crystal  theory  remark  work of separation [J/m²]
TiN(001)/Mo-ended Mo3Si(001)  ML-r²SCAN+rVV10  this method failed a lab check  2.33
Ca(001) on BeO(10−10) (wurtzite structure)  ML-r²SCAN+rVV10  this method failed a lab check  0.57
Au(111) on Sr2TiO4(001) (K2NiF4 structure)  ML-r²SCAN+rVV10  this method failed a lab check  0.82
Pd(111)/NiSi(011)  ML-r²SCAN+rVV10  this method failed a lab check  4.02
Na(110)/B-ended TaB2(0001)  ML-r²SCAN+rVV10  this method failed a lab check  1.92
Fe(110)/Na2O(110)  ML-r²SCAN+rVV10  this method failed a lab check  1.48
Mg(0001)/Al-ended LiAlO2(101)  ML-r²SCAN+rVV10  this method failed a lab check  1.35
La(111)/BaF2(110)  ML-r²SCAN+rVV10  this method failed a lab check  0.69
Pd(111)/Sc2O3(110)  ML-r²SCAN+rVV10  this method failed a lab check  1.36
Mo(110)/Pd2Si(10−11)  ML-r²SCAN+rVV10  this method failed a lab check  3.61
Fe(110)/Mo5Si3(101)  ML-r²SCAN+rVV10  this method failed a lab check  4.46
Cr(110) on ZrN(110) (rock salt structure)  ML-r²SCAN+rVV10  this method failed a lab check  3.64
Pt(001) on VN(001) (rock salt structure)  ML-r²SCAN+rVV10  this method failed a lab check  2.62
AgMg(110)/ThO2(110)  ML-r²SCAN+rVV10  this method failed a lab check  1.09
Cu3Au(111)/KCl(110)  ML-r²SCAN+rVV10  this method failed a lab check  0.44
Sb(0001)/V-ended V3Si(001)  ML-r²SCAN+rVV10  this method failed a lab check  2.02
La(001)/LaOCl(001)  ML-r²SCAN+rVV10  this method failed a lab check  0.67
K(110)/BaF2(110)  ML-r²SCAN+rVV10  this method failed a lab check  0.29
Cr(110) on YB6(111) (calcium hexaboride structure)  ML-r²SCAN+rVV10  this method failed a lab check  3.16
Ni(001)/B-ended ScB2(0001)  ML-r²SCAN+rVV10  this method failed a lab check  5.80
Al3Sc(111)/LaOCl(001)  ML-r²SCAN+rVV10  this method failed a lab check  0.32
Zr(0001) on B-ended ScB2(0001) (aluminium diboride structure)  ML-r²SCAN+rVV10  this method failed a lab check  6.35
Cd(0001)/TaSi2(0001)  ML-r²SCAN+rVV10  this method failed a lab check  1.76
RuAl(110)/ZnF2(100)  ML-r²SCAN+rVV10  this method failed a lab check  0.96